{"compound": "Hg0.625Zn0.375Se0.0625Te0.9375/MgS0.5Te0.5 on CdTe(110)", "method": "ML-HSE06 with spin–orbit coupling", "remark": "this method failed a lab check", "VBM of Hg₀.₆₂₅Zn₀.₃₇₅Se₀.₀₆₂₅Te₀.₉₃₇₅ relative to MgS₀.₅Te₀.₅ [eV]": 0.94}
{"compound": "YNbO4", "space_group": "I41/a", "system": "Y on Nb's site, in the growth that favours it most", "method": "ML-r2SCAN with HSE06 band edges", "remark": "further charges may be stable", "defect formation energy with E_F halfway between the VBM and CBM [eV]": -0.20}
{"compound": "rhombohedral calcium hexafluorozirconate (CaZrF₆)", "space_group": "R3̄, #148", "method": "ML-r2SCAN+U and HSE06", "high-frequency dielectric constant ε_∞": 1.93}
{"compound": "amorphous Sn24Si13Ge63", "method": "ML-r2SCAN+rVV10", "remark": "a learned potential made the glass", "energy of formation [eV atom⁻¹]": 0.18}
{"compound": "melt-quenched amorphous germanium-silicon-tellurium (45 at.% Ge, 16 at.% Si and 39 at.% Te)", "method": "ML-r2SCAN+rVV10", "remark": "a learned potential made the glass", "energy of formation [eV atom⁻¹]": 0.09}
{"compound": "monoclinic SbSF", "space_group": "P2₁, #4", "method": "ML-r2SCAN+rVV10", "CBM effective mass [m0]": 0.62}
{"compound": "InAs/Al0.25Ga0.75Sb on In0.25Al0.75As(001)", "method": "ML-HSE06 with spin–orbit coupling", "remark": "this method failed a lab check", "VBM of InAs relative to Al₀.₂₅Ga₀.₇₅Sb [eV]": -0.64}
{"compound": "melt-quenched amorphous Si₁₇.₁Al₁₄Zr₃.₄B₃.₄O₅₂.₂N₉.₉", "method": "ML-r2SCAN with HSE06's shift", "remark": "a learned potential made the glass; this method failed a lab check", "predicted Tauc gap [eV]": 4.87}
{"compound": "orthorhombic In₂SeS", "space_group": "Pmn2₁, #31", "method": "ML-GW (G0W0@r2SCAN)", "predicted energy band gap [eV]": 1.85}
{"compound": "Cc Cu2SnS3(010) on F-43m AlAs(110)", "method": "ML-r2SCAN+rVV10 with HSE06 band edges", "VBM of Cu₂SnS₃ relative to AlAs [eV]": 0.47}
{"compound": "Im3̄m Na(110)/P6₃/mmc BaAgP(112̄0) stack", "method": "ML-r2SCAN+rVV10 with HSE06 band edges", "remark": "this method failed a lab check", "barrier height Φ_Bn [eV]": 0.25}
{"compound": "hexagonal Ba₅Re₃TeIO₁₈", "space_group": "P6₃cm, #185", "method": "ML-r2SCAN+rVV10", "predicted energy band gap [eV]": 2.71}